Machine-learning estimates, not calculations

At the ML-r²SCAN+rVV10 level, cubic Si(100) on top of cubic Mg2Ge(111) shows an ideal work of separation (W_sep) of 1.33 J m⁻². According to ML-r²SCAN+rVV10, orthorhombic AgCd2GaS4(100) on top of trigonal BiPO4(10-10) has an ideal work of separation (W_sep) of 0.86 J m⁻². At the ML-r²SCAN+rVV10 level, rhombohedral B13C2(01-15) on top of cubic Cr(100) shows an ideal work of separation (W_sep) of 4.31 J m⁻². According to ML-r²SCAN+rVV10, cubic V(110) on top of cubic ZnAl2O4(110) (remark: this method failed a lab check: work of separation) has an ideal work of separation (W_sep) of 2.61 J m⁻². According to ML-r²SCAN+rVV10, tetragonal CuInSe2(101) on top of tetragonal AgAlSe2(101) has an ideal work of separation (W_sep) of 0.76 J m⁻². At the ML-r²SCAN+rVV10 level, orthorhombic NiSb2(110) on top of cubic HoHg(110) shows an ideal work of separation (W_sep) of 2.26 J m⁻². According to ML-r²SCAN+rVV10, P-3m1 Pr2O2S(0001) on P-31m CaSb2O6(10-11) has an ideal work of separation (W_sep) of 1.62 J m⁻². According to ML-r²SCAN+rVV10, Ta(110) on Ni2B(112) (CuAl2 structure) (remark: this method has passed no lab check, and failed one on pairs that react) has a separation work of 5.06 J m⁻². At the ML-r²SCAN+rVV10 level, I4/mmm In(110) on I4/mmm WSi2(101) shows an ideal work of separation (W_sep) of 1.59 J m⁻². According to ML-r²SCAN+rVV10, cubic Cu(111) on top of orthorhombic V2C(110) has an ideal work of separation (W_sep) of 3.78 J m⁻². According to ML-r²SCAN+rVV10, hexagonal Pd2Si(0001) on top of trigonal TiSe2(0001) has an ideal work of separation (W_sep) of 1.04 J m⁻². According to ML-r²SCAN+rVV10, cubic PrB6(111) on top of hexagonal Mo2GaC(0001) has an ideal work of separation (W_sep) of 4.01 J m⁻². At the ML-r²SCAN+rVV10 level, cubic Ba3SnO(100) on top of cubic DyH2(111) shows an ideal work of separation (W_sep) of 0.93 J m⁻². At the ML-r²SCAN+rVV10 level, trigonal Ta2N(0001) on top of cubic LaZn(111) shows an ideal work of separation (W_sep) of 3.15 J m⁻². According to ML-r²SCAN+rVV10, monoclinic TaSe3(001) on top of hexagonal Tc(10-11) has an ideal work of separation (W_sep) of 2.67 J m⁻². At the ML-r²SCAN+rVV10 level, cubic VTc(100) on top of cubic YPt3(111) shows an ideal work of separation (W_sep) of 4.36 J m⁻². At the ML-r²SCAN+rVV10 level, Ce(111) on LiNbO3(11−20) (remark: this method failed a lab check: a work of adhesion's change between two substrates) shows a separation work of 2.02 J m⁻². According to ML-r²SCAN+rVV10, cubic AgBr(100) on top of cubic PtP2(100) has an ideal work of separation (W_sep) of 1.05 J m⁻². At the ML-r²SCAN+rVV10 level, cubic RuAl(110) on top of cubic ZnS(100) (remark: this method failed a lab check: work of separation) shows an ideal work of separation (W_sep) of 2.18 J m⁻². At the ML-r²SCAN+rVV10 level, hexagonal ZnO(11-20) on top of monoclinic NiPS3(001) shows an ideal work of separation (W_sep) of 0.39 J m⁻². According to ML-r²SCAN+rVV10, rhombohedral Al4C3(0001) on top of hexagonal CdSe(0001)A has an ideal work of separation (W_sep) of 0.28 J m⁻². According to ML-r²SCAN+rVV10, Ag(111) on SrF2(111) (fluorite structure) (remark: this method failed a lab check: a work of adhesion's change between two substrates) has a separation work of 0.43 J m⁻². At the ML-r²SCAN+rVV10 level, cubic Nb3Sn(110) on top of cubic Cu2O(110) (remark: this method failed a lab check: work of separation) shows an ideal work of separation (W_sep) of 3.86 J m⁻². According to ML-r²SCAN+rVV10, Ir(111) on WO2(111) (remark: this method has passed no lab check, and failed one on pairs that react) has a separation work of 2.59 J m⁻². At the ML-r²SCAN+rVV10 level, Im-3m Ta(111) on Fm-3m SnTe(111) (remark: this method failed a lab check: work of separation) shows an ideal work of separation (W_sep) of 2.95 J m⁻². According to ML-r²SCAN+rVV10, cubic CoGa(110) on top of cubic Rb2Se(110) (remark: this method failed a lab check: work of separation) has an ideal work of separation (W_sep) of 0.63 J m⁻². According to ML-r²SCAN+rVV10, Al(001) on Ta2C(0001) (anti-CdI2 structure) (remark: this method has passed no lab check, and failed one on pairs that react) has a separation work of 4.41 J m⁻². According to ML-r²SCAN+rVV10, Pm-3m LuMg(100) on R-3m LiRhO2(10-14) (remark: this method failed a lab check: work of separation) has an ideal work of separation (W_sep) of 4.09 J m⁻². According to ML-r²SCAN+rVV10, hexagonal ZrB2(0001) on top of cubic LaZn(110) has an ideal work of separation (W_sep) of 3.89 J m⁻². According to ML-r²SCAN+rVV10, P42/mnm CoGa3(001) on P63/mmc Pr(0001) has an ideal work of separation (W_sep) of 2.86 J m⁻². At the ML-r²SCAN+rVV10 level, hexagonal Cd(10-10) on top of hexagonal HfB2(10-11) shows an ideal work of separation (W_sep) of 1.94 J m⁻². According to ML-r²SCAN+rVV10, Pm-3n Mo3Ga(111) on R-3m RbDyO2(0001) (remark: this method failed a lab check: work of separation) has an ideal work of separation (W_sep) of 0.54 J m⁻².